Machine-learning estimates, not calculations

We ran ML-estimated r2SCAN+rVV10 on an Y3Ge4(001)/Lu(10-11) junction and found that its W_sep is 2.55 J/m².
We ran ML-estimated r2SCAN+rVV10 on an In(101)/LaNi2(111) junction and found that its W_sep is 2.4 J/m².
We ran ML-estimated r2SCAN+rVV10 on R-3m Bi2Se3(0001) on R-3c Cr2O3(0001) and found that its W_sep is 0.41 J/m².
We ran ML-estimated r2SCAN+rVV10 on a TiTe2(0001)/MoN(11-20) junction and found that its W_sep is 1.24 J/m².
We ran ML-estimated r2SCAN+rVV10 on an Ag2SiO3(010)/rhombohedral Al2O3(01-12) junction and found that its W_sep is 1.21 J/m².
When TiN(001) on top of Al-terminated 211 MAX-structured Nb2AlC(0001) is calculated with ML-estimated r2SCAN+rVV10 (remark: this method has passed no lab check, and failed one on pairs that react), the W_sep is 1.69 J/m².
When Zr(0001) on top of N-terminated ε-Fe2N-structured Ta2N(11−21) is calculated with ML-estimated r2SCAN+rVV10 (remark: this method has passed no lab check, and failed one on pairs that react), the W_sep is 4.31 J/m².
We ran ML-estimated r2SCAN+rVV10 on a RuB2(110)/PdSi(111) junction and found that its W_sep is 3.25 J/m².
When a MgSe(100)/hexagonal GaN(10-10) junction is calculated with ML-estimated r2SCAN+rVV10, the W_sep is 1.03 J/m².
When a Ru(10-11)/LuMg(111) junction is calculated with ML-estimated r2SCAN+rVV10, the W_sep is 3.96 J/m².
When a NiB(110)/TiGa3(112) junction is calculated with ML-estimated r2SCAN+rVV10, the W_sep is 3.15 J/m².
We ran ML-estimated r2SCAN+rVV10 on C2/m Ni3Sn4(001) on P63/mmc Mg(0001) and found that its W_sep is 1.62 J/m².
When a CaSc2O4(001)/PtS(110) junction is calculated with ML-estimated r2SCAN+rVV10, the W_sep is 1.35 J/m².
When a Fe3O4(110)/Ti3AlN(110) junction is calculated with ML-estimated r2SCAN+rVV10, the W_sep is 4.46 J/m².
We ran ML-estimated r2SCAN+rVV10 on a MgCu2(100)/PtTe2(0001) junction and found that its W_sep is 1.29 J/m².
When an AlP(110)/WSe2(0001) junction is calculated with ML-estimated r2SCAN+rVV10, the W_sep is 0.24 J/m².
We ran ML-estimated r2SCAN+rVV10 on a V3Sb(111)/Tm(10-11) junction and found that its W_sep is 3.15 J/m².
We ran ML-estimated r2SCAN+rVV10 on a TbAs(100)/Cu3Al(001) junction and found that its W_sep is 1.72 J/m².
When a Nb(110)/NdN(100) junction is calculated with ML-estimated r2SCAN+rVV10 (remark: this method failed a lab check: work of separation), the W_sep is 2.34 J/m².
We ran ML-estimated r2SCAN+rVV10 on P63/mmc Cd(10-11) on Fm-3m PbS(110) (remark: this method failed a lab check: work of separation) and found that its W_sep is 0.71 J/m².
We ran ML-estimated r2SCAN+rVV10 on a Pt2Si(101)/ThTe(110) junction and found that its W_sep is 2.57 J/m².
We ran ML-estimated r2SCAN+rVV10 on a SrRuO3(010)/NdCd(100) junction and found that its W_sep is 5.45 J/m².
When a PtIn2(111)/NaCl(100) junction is calculated with ML-estimated r2SCAN+rVV10 (remark: this method failed a lab check: work of separation), the W_sep is 0.36 J/m².
We ran ML-estimated r2SCAN+rVV10 on Pnma IrSi(101) on Fm-3m NaI(100) (remark: this method failed a lab check: work of separation) and found that its W_sep is 0.35 J/m².
When an Ir2Si(001)/Ta2AlC(0001) junction is calculated with ML-estimated r2SCAN+rVV10, the W_sep is 5.6 J/m².
We ran ML-estimated r2SCAN+rVV10 on Pb(001) on top of V-terminated A15-structured V3Si(111) (remark: this method has passed no lab check, and failed one on pairs that react) and found that its W_sep is 2.27 J/m².
We ran ML-estimated r2SCAN+rVV10 on a Pt(110)/Nb2GaC(0001) junction and found that its W_sep is 6.06 J/m².
When a ScAs(100)/TaN(10-10) [P-62m] junction is calculated with ML-estimated r2SCAN+rVV10, the W_sep is 2.35 J/m².
We ran ML-estimated r2SCAN+rVV10 on P21/c As2S3(010) on F-43m TiNiSn(110) and found that its W_sep is 1.84 J/m².
We ran ML-estimated r2SCAN+rVV10 on a NbP(101)/YSe(100) junction and found that its W_sep is 2.43 J/m².
When a LaGa2(0001)/Ni3P(101) junction is calculated with ML-estimated r2SCAN+rVV10, the W_sep is 2.71 J/m².
We ran ML-estimated r2SCAN+rVV10 on a MgH2(110)/RbN3(101) junction and found that its W_sep is 0.5 J/m².